Machine-learning estimates, not calculations

cubic CoSi(100)/MAX-phase Ti2GaN(0001) stack | ML-predicted r2SCAN+rVV10 | work of separation: 4.72 J/m^2
CuPd(110) on Al-ended V2AlC(0001) (211 MAX structure) | ML-predicted r2SCAN+rVV10 (remark: this method has passed no lab check, and failed one on pairs that react) | work of separation: 4.15 J/m^2
tetragonal LiOH(001)/orthorhombic Rb2Se3(010) stack | ML-predicted r2SCAN+rVV10 | work of separation: 0.33 J/m^2
Pd(001) on Sn-ended SrSnO3(010) (orthorhombic perovskite structure) | ML-predicted r2SCAN+rVV10 (remark: this method failed a lab check: a work of adhesion's change between two substrates) | work of separation: 1.87 J/m^2
tetragonal MgF2(110)/cubic ZrO2(110) stack | ML-predicted r2SCAN+rVV10 | work of separation: 1.05 J/m^2
P4/nmm LaOCl(001) on Pm-3m ScF3(100) | ML-predicted r2SCAN+rVV10 | work of separation: 0.59 J/m^2
orthorhombic Ca2Ge(001)/monoclinic Ga4GeO8(001) stack | ML-predicted r2SCAN+rVV10 | work of separation: 1.69 J/m^2
Pmmn RuB2(001) on I4/mcm KInTe2(211) | ML-predicted r2SCAN+rVV10 (remark: this method failed a lab check: work of separation) | work of separation: 1.68 J/m^2
orthorhombic Cu2SnTe3(010)/tetragonal CoPt(100) stack | ML-predicted r2SCAN+rVV10 | work of separation: 2.17 J/m^2
Fm-3m Ir(100) on Pm-3m HfRu(100) | ML-predicted r2SCAN+rVV10 | work of separation: 6.4 J/m^2
bct In(101)/B1 KF(100) stack | ML-predicted r2SCAN+rVV10 (remark: this method failed a lab check: work of separation) | work of separation: 0.28 J/m^2
hexagonal YCu5(10-10)/tetragonal PrOCl(001) stack | ML-predicted r2SCAN+rVV10 (remark: this method failed a lab check: work of separation) | work of separation: 0.69 J/m^2
tetragonal WSi2(001)/tetragonal Zr2Si(101) stack | ML-predicted r2SCAN+rVV10 | work of separation: 3.95 J/m^2
cubic ZrRh3(100)/tetragonal NbAs(001) stack | ML-predicted r2SCAN+rVV10 | work of separation: 5.03 J/m^2
film of Pt3Sn(111) on Ta-terminated ε-TaN-type TaN(0001) | ML-predicted r2SCAN+rVV10 (remark: this method has passed no lab check, and failed one on pairs that react) | work of separation: 5.37 J/m^2
P4/mmm TaRu(110) on P63/mmc Hf(10-10) | ML-predicted r2SCAN+rVV10 | work of separation: 4.39 J/m^2